Approximate values: calculated results with some random noise added.

Entry for interstitial Cu at the In0.5Al0.5As/In0.5Ga0.5As(001) interface (impurity sheet density 1.44×10¹⁴ cm⁻²): approximate HSE segregation energy from bulk In0.5Ga0.5As = 0.1 eV.
For substitutional As on Ge or Si sites at the Ge/Si0.25Ge0.75(001) interface (impurity sheet density 1.59×10¹⁴ cm⁻²) (remark: the alloy is an ordered stand-in), the approximate r²SCAN impurity energy at the interface relative to the Ge interior is about 0.05 eV.
Here the segregation energy from bulk Al0.25Ga0.75As for interstitial H at the Al0.25Ga0.75As/GaAs(001) interface (impurity sheet density 1.56×10¹⁴ cm⁻²) is given by approximate HSE as -0.04 eV.
The entry for substitutional As on the P site at the In0.5Al0.5P/In0.5Ga0.5P(001) interface (impurity sheet density 0.78×10¹⁴ cm⁻²) records the approximate r²SCAN segregation energy from bulk In0.5Al0.5P as about -0.08 eV.
If you need the segregation energy from bulk Si0.75Ge0.25 for Ga in place of Ge or Si at the interface of Si on Si0.75Ge0.25(001) (1.66×10¹⁴ per cm²) (remark: the alloy is an ordered stand-in), approximate r²SCAN gives about 0.0 eV.
Our approximate r²SCAN estimate of the impurity energy at the interface relative to the Si interior for the Si0.5Ge0.5/Si(110) heterojunction with Bi on an interfacial Ge or Si site (impurity sheet density 0.6×10¹⁴ cm⁻²) (remark: the alloy is an ordered stand-in) is -0.05 eV.
The impurity energy at the interface relative to the Si interior that approximate HSE assigns to the Si0.75Ge0.25/Si(110) heterojunction with Mg on an interfacial Ge or Si site (impurity sheet density 1.19×10¹⁴ cm⁻²) (remark: another sort of site lies lower; the alloy is an ordered stand-in) is -0.23 eV.
The segregation energy from bulk Si0.5Ge0.5 for the Si0.5Ge0.5/Si(001) heterojunction with Sb on an interfacial Ge or Si site (impurity sheet density 0.84×10¹⁴ cm⁻²) (remark: the alloy is an ordered stand-in), according to approximate r²SCAN, is -0.05 eV.
In approximate r²SCAN, the segregation energy from bulk Si0.5Ge0.5 associated with Cl as an interstitial at the interface of Si0.5Ge0.5 on Si(001) (1.69×10¹⁴ per cm²) (remark: the alloy is an ordered stand-in) is 0.01 eV.
